compound, symmetry, system, functional, remark, result
WPd2V(001), Pmma, -, ML-r2SCAN, -, vacuum work function 4.67 eV
K3ScNb2O8, P1, -, ML-PBEsol+U, -, ion-clamped dielectric constant 3.49
KC2N3, P21/m, -, ML-r2SCAN, -, high-frequency dielectric constant ε_∞ (r2SCAN) 2.53
InPd6Ta, P4/mmm, -, ML-r2SCAN, -, plasma frequency ω_p 2.51 eV
Mg2BaO3, Cmc2_1, -, ML-r2SCAN0, without LO-TO splitting, highest phonon wavenumber at q = 0 (without LO–TO splitting) 642 1/cm
PtSnZn2Sc2Ba6, I4/mcm, -, ML-r2SCAN, -, E_form -0.43 eV/atom
tetragonal MnPd (101)/hexagonal WSe2 (0001), -, -, ML-r2SCAN+rVV10, this method failed a lab check, interfacial work of separation 0.80 J/m2
Ag4SF2, Cm, -, ML-r2SCAN, -, bulk modulus 61 GPa
ordered NbW0.25Mo0.75(211), P4/mmm, -, ML-PBEsol, -, E_surf 3.21 J/m2
junction between β-In0.5Ga1.5O3 and β-AlGaO3 on a (−201) β-Ga2O3 substrate, -, -, an ML model of a dielectric-dependent hybrid+SOC, this method failed a lab check, CBO (β-AlGaO3 relative to β-In0.5Ga1.5O3) 1.02 eV
In5La3S12(10-1), P2_1/m, from the bulk band edges, ML-r2SCAN, -, valence band maximum below the vacuum level 6.15 eV
"melt-quenched amorphous Mg67N24H9 (at.%, density 2.910 g/cm³)", -, -, ML-r2SCAN+rVV10, a learned potential made the glass, formation energy -0.28 eV/atom
Au (111)/YOF (0001) (rhombohedral oxyfluoride type) stack, -, -, ML-r2SCAN+rVV10, this method failed a lab check, interfacial work of separation 0.44 J/m2
Zn0.875Cd0.125Se/Hg0.5Mg0.5S on GaAs(110), -, -, ML-HSE06+SOC, this method failed a lab check, CBO (Hg0.5Mg0.5S relative to Zn0.875Cd0.125Se) -0.68 eV
Ni3Cr3LaP6, I4/mmm, -, "ML-r2SCAN, quasi-harmonic to first order", -, mean linear thermal expansion coefficient at 300 K from r2SCAN 11.1 10⁻⁶/K
PbIn4Co2Zr4, P2/m, -, ML-r2SCAN, -, plasma frequency ω_p 2.49 eV